Approximate values from a learned model for real and hypothetical materials (not simulated directly)

[ML-r²SCAN] HoZn6Ni2Rh (C2221): bulk modulus = 123 GPa
[ML-r²SCAN] monoclinic AgCu₅P₂S₈ (Pm, no. 6): bulk modulus = 79 GPa
[ML-r²SCAN] monoclinic ZnNi₈Pt₇ (P2/m, no. 10): bulk modulus = 220 GPa
[ML-r2SCAN+rVV10] monoclinic Mn₃Nb₃Al₄Pt₈ (C2/m, no. 12): bulk modulus = 194 GPa